# Values estimated by a neural network for possibly hypothetical materials

compound & method & remark & unrelaxed W$_{sep}$ [J/m2] \\
\hline
crystalline TaAlN$_{2}$ deposited on a-ZrO$_{2}$ & ML-r2SCAN & a learned potential made the glass & 2.7 \\
OsPt deposited on a-SiO$_{2}$ & ML-r2SCAN & a learned potential made the glass & 0.5 \\